Source of all values: a machine-learned model estimating the named method's output, not calculations or measurements. Some random noise has been added.

The ML-predicted HSE number for the binding energy (separated minus paired, all defects neutral) of a defect pair in 1L MoTe2 with P substituting for Mo next to one Zr atom in place of a host Te atom is 2.77 eV.
ML-predicted r²SCAN predicts the segregation energy for the B-on-Si substitution at the interface between Y (hcp) and Si(110) (remark: an idealized interface) to be -1.16 eV.
Property: binding energy of the added interstitial; system: the N2V complex in Si after capturing an interstitial W atom (remark: all defects neutral); ML-predicted HSE value: about 2.41 eV.
For the E_bind for neutral pair from neutral constituents (energy cost of separating the pair) of a Re substitutional adjacent to Cu at an interstitial site (Re(Ge)–Cuᵢ) in diamond-cubic germanium (Fd-3m, #227), ML-predicted HSE yields 1.38 eV.
In the case of the Pd(001)/SrMoO3(110) interface with 6.8 O atoms per square nanometre (remark: not checked against measurements), the interfacial work of separation from ML-predicted r²SCAN is 0.2 J m⁻².
If you need the binding energy (positive if they attract) (between neutral defects) for Cr on Ge's site next to interstitial F in diamond-cubic Ge (Fd-3m), ML-predicted HSE gives 1.48 eV.
For reference, the ML-predicted HSE complex binding energy (positive means attraction) for neutral defects for the Sc–Be complex (Scᵢ–Be_Ge) in α-quartz GeO₂ (No. 152) is about 6.8 eV.
Within the ML-predicted HSE approximation, the binding energy Eb for neutral pair from neutral constituents (positive means attraction) for a complex of Cd at a substitutional site and Na at a substitutional site (CdGe–NaGe) in α-germanium takes the value 1.5 eV.
For the binding energy (positive if they attract) (between neutral defects) for the Co-Sc pair (Co_i–Sc_Si) in diamond cubic silicon (Fd-3m, no. 227), the ML-predicted HSE value is about 1.8 eV.
Using ML-predicted r²SCAN, we find that the segregation energy for a substitutional Bi atom at the interface that SiGe(110) forms with TiRh3 (remark: an idealized interface) is -1.7 eV.
The ML-predicted HSE binding energy of the complex (neutral defects, positive if bound) for the Fe-Na pair (Feᵢ–Na_Si) in Si-I is about 2.2 eV.
With ML-predicted r²SCAN, the segregation energy (best interface site versus semiconductor bulk, negative values favour pile-up) for the Ta_i defect in the interfacial region of Os/Si(111) (remark: an idealized interface) is -3.0 eV.
With ML-predicted r²SCAN, the segregation energy (minimum dopant energy over interface sites minus its energy within the semiconductor) for an extra Co atom between lattice sites at the buried interface of Y-covered Si(001) (remark: an idealized interface) is -2.48 eV.
